Properties predicted by machine learning for real and hypothetical materials

1. monoclinic Sr$_{3}$Cr$_{2}$O$_{9}$ (#15), neutral oxygen monovacancy (V$_{\mathrm{O}}$), O-rich: ML-HSE06 formation energy 1.78 eV
2. orthorhombic Co$_{5}$Si$_{6}$ (#71), neutral cobalt monovacancy (V$_{\mathrm{Co}}$), Co-rich: ML-r²SCAN formation energy 1.33 eV
3. TbCu3Te3 (R-3, No. 148), neutral Te vacancy defect (Vac_Te), Te-rich: ML-r2SCAN+rVV10 formation energy 2.78 eV
4. orthorhombic NaZn(CO$_{3}$)(OH) (#31), neutral hydrogen monovacancy (V$_{\mathrm{H}}$), H-rich: ML-r²SCAN formation energy 2.81 eV